# Surrogate-model predictions

Fe in an hcp Co matrix (T = 800 K) was studied in ML-r²SCAN, where its free energy of solute segregation to grain boundaries equals -0.13 eV. Within ML-RPBE, the (01-1) facet of YFe2B2 in P-1 is found to have a DFT (RPBE) adsorption energy for O* of -1.94 eV. Within ML-HSE06 with spin–orbit coupling, an Al0.1875Ga0.8125Sb/Al0.125Ga0.875Sb heterostructure, (001) orientation, at the in-plane lattice constant of Al0.9375Ga0.0625Sb (remark: this method failed a lab check) is found to have a valence band offset ΔE_v (positive if lower in Al0.125Ga0.875Sb) of -0.03 eV. Within ML-r2SCAN with HSE06 band edges, La-site Mg in LaScO3 in Pnma (in the growth regime where the defect forms most readily) (remark: further charges may be stable) is found to have a defect formation energy with E_F halfway between the VBM and CBM of 0.43 eV. Within ML-r²SCAN, RuW2Al8 in C2/m is found to have a formation enthalpy of -0.30 eV per atom. the WSSe monolayer (S side down)/NbSe2 interface was studied in ML-r2SCAN+rVV10, where its energy per unit area to separate the interface into unrelaxed slabs equals 0.30 J m-2. Within ML-r2SCAN and r2SCAN+rVV10, FeFCOBr4 in P-1 is found to have a high-frequency dielectric constant of 3.48. Within ML-r2SCAN and r2SCAN+rVV10, Ca3Sn3Te4Se2 in P4/nmm is found to have a high-frequency dielectric constant of 20.6. Tm2Mg3Ru in Pmmm was studied in ML-PBEsol (remark: 4f levels left out), where its predicted band gap equals 0.00 eV. Within ML-r2SCAN with hybrid band edges, a-Ge0.8Hf0.2O2 deposited on GaN (remark: a learned potential made the glass; this method failed a lab check) is found to have a conduction band discontinuity (Ge0.8Hf0.2O2 minus GaN) of 1.23 eV. CdSe(000-1) with an YC2 overlayer was studied in ML-r²SCAN, where its specific interface energy γ_i equals -1.17 J m-2. Within ML-r²SCAN, amorphous Si15.5Al13.5La11.9O39N20.1 (remark: a learned potential made the glass) is found to have an energy of formation of -2.56 eV per atom. Within ML-r²SCAN, MnNi3H in I4mm is found to have a formation enthalpy of -0.11 eV per atom. K3Pb2PaS6 in P4mm was studied in ML-r2SCAN+rVV10, where its κ_L (avg., isotopically pure, 300 K, r2SCAN-BTE) equals 1.53 W m⁻¹ K⁻¹. Within ML-HSE06, LiZnAs in F-43m is found to have a high-frequency dielectric constant of 9.6. largely disordered Be3Ir on top of a-Al2O3 was studied in ML-r²SCAN (remark: a learned potential made the glass), where its work per unit area to separate the interface without relaxation equals 3.26 J m-2.